Estimates from a network trained on simulations for known or invented materials (not first-principles results):

Calculations on melt-quenched amorphous Si₀.₆₁Ge₀.₃₂Al₀.₀₇O₁.₉₆₅ with ML-DFT-r2SCAN (remark: a learned potential made the glass) yield a static relative permittivity of 4.46.
With ML-r2SCAN+rVV10, we obtain for GaCr2Te4 in F-43m an ωp of 2.02 eV.
Calculations on hexagonal Sc₉Ir₈Pt₁₆Rh₃(112̄0) surface in P6/mmm with ML-DFT-r2SCAN yield a surface energy σ of 2.05 J/m2.
Calculations on crystalline Nb3YN4 on amorphous ZrO2 with ML-DFT-r2SCAN (remark: a learned potential made the glass; this method failed a lab check) yield an effective gate work function φm,eff of 3.56 eV.
Calculations on the Co_{Li} defect in α-Li₃BO₃ with ML-DD-RSH-CAM (remark: further charges may be stable) yield a (0/+1) defect level above the top of the valence band of 6.61 eV.
Calculations on tetragonal Sc₅CdSi in P4/mmm with ML-DFT-r2SCAN yield a G of 41.9 GPa.
Calculations on the Se_{As} defect in tetragonal BaGe₂As₂ in P4₂mc with ML-DD-RSH-CAM (remark: further charges may be stable) yield a (0/+1) defect level above the top of the valence band of 0.68 eV.
Calculations on Si₁₋ₓGeₓ (x = 0.96875)/Si₁₋ₓGeₓ (x = 0.75) (substrate: Ge(110)) with ML-HSE06 + spin-orbit coupling (remark: this method failed a lab check) yield a valence-band offset (Si₀.₀₃₁₂₅Ge₀.₉₆₈₇₅ minus Si₀.₂₅Ge₀.₇₅) of 0.14 eV.
With ML-DFT-r2SCAN, we obtain for Bi in dilute solid solution in cubic Pd in Fm3̄m a ΔH_sol (elemental solute reference) of -0.96 eV.
With ML-DFT-r2SCAN, we obtain for the crystalline NiRh–a-Al₂O₃ interface (remark: a learned potential made the glass) an unrelaxed Wad of 1.30 J/m2.
Calculations on R-3c Ti2O3(01-12) on C2/c GdNbO4(110) with ML-r2SCAN+rVV10 (remark: this method failed a lab check) yield a W_sep of 1.58 J/m2.
Calculations on the As_{Se} defect in rhombohedral Mg₂P₂Se₆ in R3̄ with ML-r2SCAN+rVV10 with HSE06 band edges (remark: further charges may be stable) yield a (-1/0) defect level above the top of the valence band of 1.22 eV.
Calculations on orthorhombic Sc₃CuBi₂ in Cmcm with ML-DFT-r2SCAN yield an estimated VBM–CBM gap of 0.00 eV.
With ML-DFT-HSE06, we obtain for KLiZnO2 in C2/m an estimated VBM–CBM gap of 3.92 eV.
Calculations on rhombohedral Mg₂InSbSe₂(112̄0) surface in R3m with ML-r2SCAN+rVV10 yield an ionization potential of 4.98 eV.
With ML-r2SCAN with HSE06 band edges, we obtain for the PdAs₂/4H-SiC (0001) contact (remark: this method failed a lab check) an n-type SBH of 1.20 eV.
Calculations on La2Ti12P7 in P-6 with ML-DFT-r2SCAN yield an ωp of 1.54 eV.
With ML-r2SCAN+rVV10, we obtain for TbHg (100) [Pm3̄m] on La₂TiO₅ (001) [Pnma] (remark: this method failed a lab check) a W_sep of 2.09 J/m2.
Calculations on amorphous Si50La29Ta21 oxynitride with 10% N with ML-DFT-r2SCAN (remark: a learned potential made the glass) yield a ΔE_form of -2.98 eV atom⁻¹.
Calculations on orthorhombic CoFeSc₂GaO₇ in Pmma with ML-r2SCAN+U yield a G of 72 GPa.
With ML-DFT-r2SCAN, we obtain for hexagonal CrB₂ in P6₃mc a K0 of 267 GPa.
With ML-DFT-r2SCAN, we obtain for Cu in dilute solid solution in hexagonal Zr in P6₃/mmc a ΔH_sol (elemental solute reference) of 0.58 eV.
Calculations on tetragonal Pd₄Zn₃Si in I4/mmm with ML-DFT-r2SCAN yield a K0 of 166 GPa.
Calculations on orthorhombic LaTa₁₂Bi₃O₃₆ in Imm2 with ML-DFT-HSE06 yield an estimated VBM–CBM gap of 4.39 eV.
With ML-DFT-r2SCAN, we obtain for trigonal Mg₂In₂Se₄S in P3̄m1 a r2SCAN high-frequency relative permittivity of 6.09.
Calculations on cubic RbCdAs in P2₁3 with ML-DFT-r2SCAN yield a K0 of 27.4 GPa.
Calculations on ZrAl3 on AlGaN2(0001) with ML-r2SCAN with HSE06 band edges (remark: this method failed a lab check) yield an n-type SBH of 1.26 eV.
With ML-DFT-HSE06, we obtain for orthorhombic Sr₃B₂N₄ in P2₁2₁2₁ an estimated VBM–CBM gap of 3.80 eV.
Calculations on the Co (0001)/rutile-structured MgF₂ (101) interface with ML-r2SCAN+rVV10 with HSE06 band edges yield an n-type SBH of 3.41 eV.
Calculations on Al2Fe2Co4Si3 in P312 with ML-DFT (LDA) yield a G of 117 GPa.
With ML-r2SCAN+rVV10 with HSE06 band edges, we obtain for PtCoO₂ (0001) [R3̄m]/AlGaN₂ (010) [Pmc2₁] [wurtzite (10-10)] (remark: this method failed a lab check) an n-type SBH of 2.51 eV.
With ML-r2SCAN+rVV10 with HSE06 band edges, we obtain for Pnma GdGaO3(100) on F-43m TaRuSb(110) (remark: 4f levels left out) a valence-band offset (GdGaO₃ minus TaRuSb) of -3.67 eV.